Estimated by a model fitted to DFT

We ran surrogate r2SCAN+rVV10 on a tetragonal Pt3Ge(112)/hexagonal ZrB2(10-11) junction and found that its work of separation is 4.08 J/m². When P42/mnm IrO2(110) on I41/a BaAu2O4(101) is calculated with surrogate r2SCAN+rVV10 (remark: this method failed a lab check: work of separation), the work of separation is 1.56 J/m². We ran surrogate r2SCAN+rVV10 on a tetragonal Mo3B2(110)/bcc Cr(110) junction and found that its work of separation is 5.08 J/m². We ran surrogate r2SCAN+rVV10 on MgO(110) covered by Ca(111) (remark: this method failed a lab check: a work of adhesion's change between two substrates) and found that its work of separation is 1.75 J/m². We ran surrogate r2SCAN+rVV10 on Fd-3m NdMg2(111) on R-3 CrCl3(0001) (remark: this method failed a lab check: work of separation) and found that its work of separation is 1.06 J/m². When Sr(111) on TaN-ended TaN(11−21) (ε-TaN structure) is calculated with surrogate r2SCAN+rVV10 (remark: this method has passed no lab check, and failed one on pairs that react), the work of separation is 1.96 J/m². We ran surrogate r2SCAN+rVV10 on a rhombohedral InF3(10-14)/SiO2(100) [I-42d] junction and found that its work of separation is 2.65 J/m². When a hexagonal Nb2AlC(0001)/CsCl-type SmRh(111) junction is calculated with surrogate r2SCAN+rVV10, the work of separation is 3.78 J/m². When a fcc Rh(110)/cubic CaTe(100) junction is calculated with surrogate r2SCAN+rVV10 (remark: this method failed a lab check: work of separation), the work of separation is 1.74 J/m². When a fcc Pd(110)/hexagonal CdS(0001)A junction is calculated with surrogate r2SCAN+rVV10 (remark: this method failed a lab check: work of separation), the work of separation is 1.97 J/m². We ran surrogate r2SCAN+rVV10 on a η′-Cu6Sn5(100)/α-ZnAl2S4(110) junction (remark: this method failed a lab check: work of separation) and found that its work of separation is 0.84 J/m². When TiAl-terminated Ti3AlN(001) covered by Mo(110) is calculated with surrogate r2SCAN+rVV10 (remark: this method has passed no lab check, and failed one on pairs that react), the work of separation is 3.92 J/m². When a hexagonal V2AlC(0001)/trigonal GaPO4(0001) junction is calculated with surrogate r2SCAN+rVV10 (remark: this method failed a lab check: work of separation), the work of separation is 3.05 J/m². When a rhombohedral PdCoO2(01-15)/tetragonal YB4(100) junction is calculated with surrogate r2SCAN+rVV10, the work of separation is 2.99 J/m². We ran surrogate r2SCAN+rVV10 on a monoclinic Pd5B2(100)/ferroelectric orthorhombic HfO2(210) junction (remark: this method failed a lab check: work of separation) and found that its work of separation is 1.4 J/m². When Li3PO4(010) covered by Cu3Au(111) is calculated with surrogate r2SCAN+rVV10 (remark: this method failed a lab check: a work of adhesion's change between two substrates), the work of separation is 0.55 J/m².